Estimated by a model fitted to DFT

compound & theory & remark & work of separation [J/m²] \\
\hline
Fm-3m Cu(100) on Fm-3m HfO2(111) & ML-estimated r2SCAN+rVV10 & this method failed a lab check: work of separation & 0.97 \\
Ibam SiS2(010) on Fm-3m CeO2(110) & ML-estimated r2SCAN+rVV10 & - & 0.31 \\
Cmcm HfGe$_2$(001) on top of Fd$\bar{3}$m YRh$_2$(100) & ML-estimated r2SCAN+rVV10 & - & 3.29 \\
P$\bar{4}$m2 AlGaAs$_2$(100) [zincblende (110)] on top of Cmce LaOS(111) & ML-estimated r2SCAN+rVV10 & - & 0.51 \\
ZrO2-terminated BaZrO$_3$(001) covered by Pt$_3$Sn(111) & ML-estimated r2SCAN+rVV10 & this method failed a lab check: a work of adhesion's change between two substrates & 1.14 \\
I4/mmm Hf$_3$Te$_2$(001) on top of F$\bar{4}$3m BN(110) & ML-estimated r2SCAN+rVV10 & this method failed a lab check: work of separation & 0.39 \\
Fm$\bar{3}$m TbTe(100) on top of Cmcm CrB(111) & ML-estimated r2SCAN+rVV10 & - & 1.77 \\
Fm$\bar{3}$m Pd(100) on top of F$\bar{4}$3m YNiBi(110) & ML-estimated r2SCAN+rVV10 & this method failed a lab check: work of separation & 3.21 \\
P6$_3$/mmc Pr(0001) on top of P3$_2$21 SiO$_2$(10$\bar{1}$0) & ML-estimated r2SCAN+rVV10 & this method failed a lab check: work of separation & 3.07 \\
I-4 BAsO4(100) on I41/amd ScVO4(101) & ML-estimated r2SCAN+rVV10 & - & 0.63 \\
P4bm Ba$_2$TiSi$_2$O$_8$(100) on top of I$\bar{4}$2d AgGaS$_2$(110) & ML-estimated r2SCAN+rVV10 & - & 0.68 \\
C2/m Pt$_3$Si(11$\bar{1}$) on top of Pm$\bar{3}$m ThTe(110) & ML-estimated r2SCAN+rVV10 & - & 2.93 \\
I4/mmm Gd$_2$BiO$_2$(101) on top of I4$_1$/amd YSi$_2$(001) & ML-estimated r2SCAN+rVV10 & - & 1.06 \\
B-terminated VB$_2$(0001) covered by Tl(0001) & ML-estimated r2SCAN+rVV10 & this method has passed no lab check, and failed one on pairs that react & 1.58 \\
Im-3m Na(110) on P-3m1 Li2CeP2(0001) & ML-estimated r2SCAN+rVV10 & this method failed a lab check: work of separation & 0.6 \\
P6$_3$/mmc VP(10$\bar{1}$0) on top of P$\bar{3}$m1 CaMg$_2$Sb$_2$(10$\bar{1}$1) & ML-estimated r2SCAN+rVV10 & this method failed a lab check: work of separation & 0.72 \\
Pm$\bar{3}$m ScPt(111) on top of Pm$\bar{3}$m RuAl(111) & ML-estimated r2SCAN+rVV10 & - & 4.34 \\
P6/mmm YB2(10-11) on Pm-3m LiTl(100) & ML-estimated r2SCAN+rVV10 & - & 1.68 \\
Al(001) on NbN(110) (rock salt structure) & ML-estimated r2SCAN+rVV10 & this method has passed no lab check, and failed one on pairs that react & 2.93 \\
I$\bar{4}$2d CdSnAs$_2$(110) on top of F$\bar{4}$3m TiNiSn(110) & ML-estimated r2SCAN+rVV10 & - & 2.43 \\
P21/c MoO2(100) on Pm-3m Ni3Si(110) & ML-estimated r2SCAN+rVV10 & - & 2.25 \\
R$\bar{3}$m RbTbSe$_2$(0001) on top of C2/c SrGa$_4$O$_7$(110) & ML-estimated r2SCAN+rVV10 & - & 0.47 \\
R$\bar{3}$m RbHoS$_2$(0001) on top of P$\bar{3}$m1 SrMg$_2$Sb$_2$(0001) & ML-estimated r2SCAN+rVV10 & - & 0.21 \\
P4/nmm Ta$_2$Se(001) on top of Im$\bar{3}$m Cr(100) & ML-estimated r2SCAN+rVV10 & - & 1.22 \\